Machine-learning estimates, not calculations

Fm-3m terbium arsenide (100) grown on R-3m diyttrium carbide (0001) by ML-r2SCAN+rVV10 -> work of separation 1.9 J/m²
Pm-3m PrCd(100) grown on I41/amd BaCu2O2(001) by ML-r2SCAN+rVV10 (remark: this method failed a lab check: work of separation) -> work of separation 2.7 J/m²